Surrogate-model predictions for possibly hypothetical materials (not first-principles results).

amorphous SiO2/HfO2 gate stack with 75% Ga–25% Ge oxide dipole layer; ML-DFT (r2SCAN) (remark: a learned potential made the glass; this method failed a lab check; the HfO2 is largely crystalline); threshold voltage shift 0.111 V
NiErGe2 [Cmcm, orthorhombic]; ML-DFT (r2SCAN); average linear thermal expansion coefficient at room temperature 12.0 10⁻⁶/K
TaYbBa2O6 [Cc, monoclinic]; ML-DFT (r2SCAN); hole mass 5.2 m0
RuNi2Cr3Dy2O12 [Pnnm, orthorhombic]; ML-r²SCAN+U (remark: without LO-TO splitting); highest-frequency Γ mode without LO–TO splitting 733 cm-1
ZnCdGeO4 [P4122, tetragonal], at 300 K; ML-DFT (r2SCAN); lattice thermal conductivity κ_l in the absence of isotopic disorder 6.7 W/(m K)
CaMn11O20 [Pm]; ML-r²SCAN+U; hole mass 5.8 m0
Bi3Mg2Ca2 [C2/m, monoclinic], (10-1) facet, from the bulk band edges; ML-DFT (r2SCAN); ionization potential (IP) 3.67 eV
glassy indium zinc hafnium oxide (In0.76Zn0.16Hf0.08O1.46); ML-r²SCAN+rVV10 (remark: a learned potential made the glass); density (d) 7.00 g/cc
MoIr deposited on AlGaAs2(001); ML-r²SCAN with HSE06 band edges (remark: this method failed a lab check); n-type SBH 0.91 eV
hexagonal AlN(10-10)/brownmillerite-type Ca2Al2O5(010) interface; ML-r²SCAN+rVV10 with HSE06 band edges; band offset VBM(AlN) − VBM(Ca2Al2O5) 0.79 eV
CuHf2N [P63/mmc, hexagonal], (10-10) facet; ML-DFT (r2SCAN); specific surface energy 1.64 J/m²
non-crystalline Fe-B-Ta (36 at.% B and 4 at.% Ta, balance Fe); ML-DFT (r2SCAN) (remark: a learned potential made the glass); per-atom formation energy -0.04 eV atom⁻¹